crystal, symmetry, case, functional, remark, result
β-Zr2O(PO4)2 (001), -, from the bulk band edges, ML-HSE06, -, VBM depth below vacuum 9.41 eV
triclinic Sc3AsSe6, P-1, nitrogen substituting for selenium (NSe), ML-r2SCAN+rVV10 with HSE06 band edges, further charges may be stable, (1−/0) defect level above the top of the valence band 0.08 eV
a-Al0.48Hf0.21Ti0.2La0.11O1.705, -, -, ML-r2SCAN, a learned potential made the glass, static dielectric constant 16.0
orthorhombic MgAl4S7 (011), P2_12_12_1, from the bulk band edges, ML-HSE06, -, VBM depth below vacuum 7.55 eV